ML estimates for materials that may not exist (not simulated directly):

| Compound | Space group | Method | Predicted band gap [eV] |
|---|---|---|---|
| CaNb2O6 | P-3 | ML-r2SCAN+U | 4.34 |
| AlIn2CN2F5 | P21 | ML-r2SCAN+U | 2.58 |